Output of a DFT surrogate for possibly hypothetical materials (not calculations)

Calculations on Y2Pd3Ga4 in Cmce with ML-DFT (r2SCAN) yield a plasma frequency of 3.52 eV. Calculations on SrPdAg2In in Imm2 with ML-DFT (r2SCAN) yield a plasma frequency of 5.41 eV. Calculations on LaSc₂Cu₉ in P6₃/mmc, #194 with ML-DFT (r2SCAN) yield a plasma frequency of 3.50 eV. Calculations on Rh₃In₂Sn₂ in R3̄m, #166 with ML-DFT (r2SCAN) yield a plasma frequency of 4.56 eV. With ML-DFT (r2SCAN), we obtain for Zr3Zn6CuSn2 in Amm2 a plasma frequency of 2.97 eV. With ML-DFT (r2SCAN), we obtain for Ir5In2B4 in Cm a plasma frequency of 3.09 eV. Calculations on Nb4NiGe in Ibam with ML-DFT (r2SCAN) yield a plasma frequency of 2.64 eV. Calculations on Sr₂Fe₆Co₁₁Sb₁₈As in Amm2, #38 with ML-DFT (r2SCAN) yield a plasma frequency of 1.70 eV.